{"compound": "amorphous Al59Y21Si20 oxide", "method": "ML-r²SCAN", "remark": "a learned potential made the glass", "predicted gap with tail states [eV]": 4.41}
{"compound": "melt-quenched amorphous Ga0.12Si0.06Te0.14S0.68", "method": "ML-r²SCAN+D3", "remark": "a learned potential made the glass", "predicted energy gap excluding band tails [eV]": 1.33}
{"compound": "melt-quenched amorphous Ga0.08Ge0.13Se0.41S0.38", "method": "ML-HSE", "remark": "a learned potential made the glass", "predicted energy gap excluding band tails [eV]": 2.32}
{"compound": "melt-quenched amorphous Si0.15Sb0.25Te0.21Se0.39", "method": "ML-HSE", "remark": "a learned potential made the glass", "predicted energy gap excluding band tails [eV]": 1.95}
{"compound": "melt-quenched amorphous Ta0.55Si0.21Al0.16Sc0.08O2.155", "method": "ML-r²SCAN", "remark": "a learned potential made the glass", "predicted gap with tail states [eV]": 3.78}
{"compound": "melt-quenched amorphous Si0.64Al0.32Ti0.04O1.84", "method": "ML-HSE", "remark": "a learned potential made the glass", "predicted gap with tail states [eV]": 4.84}
{"compound": "amorphous Ge37Si14As12Se37", "method": "ML-r²SCAN+D3", "remark": "a learned potential made the glass", "predicted energy gap excluding band tails [eV]": 1.38}
{"compound": "melt-quenched amorphous Ga0.05Si0.21Sb0.22Te0.52", "method": "ML-r²SCAN+D3", "remark": "a learned potential made the glass", "predicted energy gap excluding band tails [eV]": 1.17}
{"compound": "melt-quenched amorphous SiYAlOxNy (Si:Y:Al = 53:31:16, O:N = 75:25)", "method": "ML-HSE", "remark": "a learned potential made the glass", "predicted gap with tail states [eV]": 4.59}
{"compound": "melt-quenched amorphous Si0.93Sc0.07O1.965", "method": "ML-r²SCAN", "remark": "a learned potential made the glass", "predicted gap with tail states [eV]": 4.99}
{"compound": "amorphous Si88Sr12 oxide", "method": "ML-r²SCAN", "remark": "a learned potential made the glass", "predicted gap with tail states [eV]": 4.45}
{"compound": "melt-quenched amorphous Mg0.66Ti0.24Ta0.1O1.39", "method": "ML-HSE", "remark": "a learned potential made the glass", "predicted gap with tail states [eV]": 4.52}
{"compound": "melt-quenched amorphous SiMgOxNy (Si:Mg = 75:25, O:N = 80:20)", "method": "ML-HSE", "remark": "a learned potential made the glass", "predicted gap with tail states [eV]": 4.62}
{"compound": "amorphous Ge25As20Ga8S47", "method": "ML-r²SCAN+D3", "remark": "a learned potential made the glass", "predicted energy gap excluding band tails [eV]": 1.72}
{"compound": "amorphous Ge38Ga12S50", "method": "ML-r²SCAN+D3", "remark": "a learned potential made the glass", "predicted energy gap excluding band tails [eV]": 1.71}
{"compound": "melt-quenched amorphous Al0.56Sc0.35Si0.09O1.545", "method": "ML-HSE", "remark": "a learned potential made the glass", "predicted gap with tail states [eV]": 5.38}
{"compound": "amorphous As60Al32Mg8 oxide", "method": "ML-r²SCAN", "remark": "a learned potential made the glass", "predicted gap with tail states [eV]": 3.50}
{"compound": "melt-quenched amorphous Ge0.2Si0.1Se0.14S0.56", "method": "ML-r²SCAN+D3", "remark": "a learned potential made the glass", "predicted energy gap excluding band tails [eV]": 2.32}
{"compound": "amorphous Al39Y28Si19Ti14 oxide", "method": "ML-r²SCAN", "remark": "a learned potential made the glass", "predicted gap with tail states [eV]": 3.45}
{"compound": "melt-quenched amorphous Ge0.18As0.1Te0.46Se0.09S0.17", "method": "ML-r²SCAN+D3", "remark": "a learned potential made the glass", "predicted energy gap excluding band tails [eV]": 1.19}
{"compound": "melt-quenched amorphous Si0.05Sb0.31Se0.56S0.08", "method": "ML-r²SCAN+D3", "remark": "a learned potential made the glass", "predicted energy gap excluding band tails [eV]": 1.51}
{"compound": "melt-quenched amorphous Si0.69Mg0.31O1.69", "method": "ML-HSE", "remark": "a learned potential made the glass", "predicted gap with tail states [eV]": 5.53}
{"compound": "amorphous Ga17As22Se61", "method": "ML-HSE", "remark": "a learned potential made the glass", "predicted energy gap excluding band tails [eV]": 2.10}
{"compound": "melt-quenched amorphous SiScSrAlOxNy (Si:Sc:Sr:Al = 45:26:18:11, O:N = 77:23)", "method": "ML-r²SCAN", "remark": "a learned potential made the glass", "predicted gap with tail states [eV]": 3.37}